Throughout this document, values are a machine-learned model's estimates of what the named functional would produce, not calculations or measurements. Some random noise has been added.

Surrogate HSE06 predicts the binding energy (positive if they attract) (between neutral defects) for ruthenium at an interstitial site neighboring substitutional iron in Ge (germanium) to be 1.44 eV.
Based on surrogate HSE06, the trapping energy (energy released when the neutral cluster binds one more neutral interstitial) for the complex formed when a single Pt interstitial joins a vacant site bordered by three N in substitutional positions in diamond-cubic Ge (Fd-3m, cubic) is estimated at 1.8 eV.
The surrogate HSE06 value of the Eb (positive = bound) for neutral defects for Cu on Ge's site next to Y on Ge's site in diamond-cubic Ge (Fd-3m) is 1.58 eV.
According to surrogate HSE06, the pair binding energy (neutral pair from neutral constituents, energy released on pairing) for the H–H complex (H_Ge–Hᵢ) in zinc-blende SiGe (ordered mixed crystal) equals 2.4 eV.
With exchange and correlation described by surrogate HSE06, the pairing energy (energy cost of separating the pair) for neutral pair from neutral constituents for the Cl interstitial neighboring Co on a lattice site (Cl_i–Co_Si) in silicon-I is 0.81 eV.
